Estimates, from a fitted model

For each compound: ML-estimated polycrystalline bulk modulus [GPa]; ML-estimated hardness [GPa]; ML-estimated highest Raman-active frequency [cm⁻¹]
Zn2Ge: 71, 3.6, 188
Ga0.02Fe0.98O2H: 136, 6.1, 1963
CoO3Ni: 171, 11, 634
Ga2Mn2O7: 215, 15, 731
Cu2PtBr6: 16.4, 1.0, 271
TiLiSi2O6: 118, 11, 1051
ScSe2: 55, 2.5, 276
ZnGd2S4: 68, 3.2, 351
Te1.92Se0.08O3: 48.0, 3.9, 725
CuAs: 82, 2.5, 233
FeBa2F6: 53, 2.2, 480
NbNO0.9Ge0.1: 274, 15, 828
Cu2Co4CeGe4: 134, 7.5, 333
Si8Cu5 [I-43m]: 113, 9, 414
Ni2Mo3Sr0.65N0.35: 190, 8.0, 419
Mg2S4Si: 60, 3.4, 558
ZrC6: 178, 32, 1525
SrHgS2: 41.1, 1.5, 307
EuB66: 197, 31, 1262
InCeO3: 155, 8, 583
Co2BSe: 115, 7.0, 669
Sn7Mn4: 60, 2.3, 192
Al2Cr3O12 [R-3]: 41.7, 6.8, 1024
Ni2GeP [Pnma]: 155, 5.7, 391